Surrogate-model predictions for known or invented materials (not simulated directly):

compound	space group	method	interband contribution to ε$_{2}$ at 0.5 eV
Tl2Sb7S10	P63/mmc	ML-r²SCAN+rVV10	7.6
Al3Zn2Ir2Pd10Ru	P4/mmm	ML-r²SCAN	92